{"formula": "LaGa3O6", "sg": "Cm", "xc": "ML-r²SCAN", "ionic permittivity": 11}